Machine-learning estimates for possibly hypothetical materials (not first-principles results):

[ML-r2SCAN+rVV10 and r2SCAN] mercury zinc telluride HgZn2Te3 (Cmc21, #36): size of hydrostatic d = 0.4 pC/N